Rough figures, taken from calculations and perturbed at random

According to approximate hybrid DFT (HSE06), Zr on Hf's site next to interstitial F in monoclinic HfO2 in P21/c (remark: Zr_Hf–F_i can rearrange into a lower defect; F_i can rearrange into a lower defect) has a binding energy of the complex for E$_F$ at midgap (positive = bound) of -0.15 eV. According to approximate hybrid DFT (HSE06), P on Si's site next to P on Si's site in 3C-SiC in F-43m has a binding energy of the complex for neutral pair from neutral constituents (positive = bound) of -0.41 eV. At the approximate hybrid DFT (HSE06) level, a vacancy of O next to a vacancy of Si in α-quartz SiO2 in P3221 shows a binding energy of the complex for neutral pair from neutral constituents (positive = bound) of 4.99 eV.